Estimated by a model fitted to DFT

Formula  Space group  Case  Method  Remark  Result
WS2  P63/mmc  Nb migration by the interstitial mechanism, bulk 2H, charge +1  estimated r2SCAN  -  diffusion barrier 1.42 eV
monoclinic HfO2  -  nearest-neighbor pair of a K_i interstitial and lanthanum on the hafnium site  surrogate HSE06  shallow levels aren't counted  energy of the +1/0 transition above the valence band top 0.59 eV